Machine-learning estimates:

an ML model of a learned potential predicts that amorphous Si82Mg12Ti6 oxide has a density of 2.26 g/cm³. ML-r2SCAN+rVV10 gives NaK3Rb2I6 (No. 12) a mean electron mass of 0.33 m_e. ML-r2SCAN with HSE06 band edges predicts that Cu on Zn's site in Ag2ZnSiS4 (P1) (in the growth that favours it most) (remark: further charges may be stable) has a formation energy with Fermi level in mid gap of -0.17 eV. ML-HSE06 predicts that Co2EuAs2 (No. 139) has an estimated band gap of 0.00 eV. ML-RPBE gives the (111) surface of Lu3Ru2GaZn2 (Cmcm) an adsorption energy of N by RPBE of -1.03 eV. ML-HSE06+SOC predicts that the Ge/Si0.03125Ge0.875Sn0.09375 heterojunction, pseudomorphic on Si0.875Ge0.125(001) (remark: this method failed a lab check) has a hole barrier from the first layer into the second of -0.18 eV. ML-HSE06 predicts that Tb on Ca's site in CaSnO3 (Pnma) (remark: further charges may be stable; 4f levels left out) has a transition level above valence band (+1/0) of 4.19 eV. ML-r2SCAN+U predicts that VInO3 (No. 57) has a shear modulus of 69 GPa.